Output of a DFT surrogate for known or invented materials:

When bilayer ScOBr is calculated with ML-r²SCAN+rVV10 (remark: this method failed a lab check), the separation work is 0.213 J m-2.

We ran ML-r²SCAN+rVV10 on 2L-NbTe4I (remark: this method failed a lab check) and found that its separation work is 0.284 J m-2.

We ran ML-r²SCAN+rVV10 on 2L-GeH (remark: this method failed a lab check) and found that its separation work is 0.219 J m-2.

We ran ML-r²SCAN+rVV10 on 2L-Mo6AgTe6 (remark: this method failed a lab check) and found that its separation work is 0.348 J m-2.

We ran ML-r²SCAN+rVV10 on 2L-NaSnPO3F(OH) (remark: this method failed a lab check) and found that its separation work is 0.565 J m-2.

When 2L-MgRuTe4 is calculated with ML-r²SCAN+rVV10 (remark: this method failed a lab check), the separation work is 0.445 J m-2.

We ran ML-r²SCAN+rVV10 on 2L-TaSe3 (remark: this method failed a lab check) and found that its separation work is 0.381 J m-2.

When bilayer Nb2PtSe6 is calculated with ML-r²SCAN+rVV10 (remark: this method failed a lab check), the separation work is 0.354 J m-2.

We ran ML-r²SCAN+rVV10 on bilayer MnTm2Te2S2 (remark: this method failed a lab check) and found that its separation work is 0.316 J m-2.

When bilayer CuS2Cl is calculated with ML-r²SCAN+rVV10 (remark: this method failed a lab check), the separation work is 0.273 J m-2.

We ran ML-r²SCAN+rVV10 on 2L black P (remark: this method failed a lab check) and found that its separation work is 0.374 J m-2.

We ran ML-r²SCAN+rVV10 on bilayer FeGeTe3 (remark: this method failed a lab check) and found that its separation work is 0.306 J m-2.

When 2L-Bi4S3Se3 is calculated with ML-r²SCAN+rVV10 (remark: this method failed a lab check), the separation work is 0.286 J m-2.

We ran ML-r²SCAN+rVV10 on bilayer Ti2PTe2 (remark: this method failed a lab check) and found that its separation work is 0.371 J m-2.

When 2L-HgCl is calculated with ML-r²SCAN+rVV10 (remark: this method failed a lab check), the separation work is 0.318 J m-2.

When 2L-MnNi is calculated with ML-r²SCAN+rVV10 (remark: this method failed a lab check), the separation work is 0.409 J m-2.